{"formula": "NiCoFe₆Zn₂V₆Sr₄", "sg": "No. 2", "xc": "ML-r2SCAN", "optical reflectivity R at 450 nm [%]": 51.5}
{"formula": "Nb₃HfS₂", "sg": "No. 51", "xc": "ML-r2SCAN", "magnetic moment per atom [μ_B/atom]": 0.000}
{"formula": "ErAsS", "sg": "No. 62", "xc": "ML-r²SCAN shifted to the HSE06 gap", "birefringence (λ = 589 nm)": 0.85}
{"formula": "CoMnZr₂Mg₂Sr₂Ba₂", "sg": "No. 2", "xc": "ML-r2SCAN", "square root of the mean-square Fermi velocity [×10⁵ m/s]": 2.23}
{"formula": "Cs₈Sb₂Te", "sg": "No. 156", "xc": "ML-HSE06", "predicted minimum direct energy gap [eV]": 1.09}
{"formula": "Ga₆Al₂Pa₃Mg₄La₃", "sg": "No. 123", "xc": "ML-r2SCAN", "elastic modulus c12 [GPa]": 40}
{"formula": "Rh₃Ag₄AlS₈O₃₂", "sg": "No. 2", "xc": "ML-HSE06", "clamped-ion polarisability [Å³ per formula unit]": 50.1}
{"formula": "Zn₅NiHf₄", "sg": "No. 123", "xc": "ML-r2SCAN", "optical reflectivity R at 450 nm [%]": 51.1}